Values estimated by a neural network for real and hypothetical materials

Calculations on K2Ga3Br2F6 (P21/c) with ML-r2SCAN+U yield an elastic constant (C33) of 39 GPa.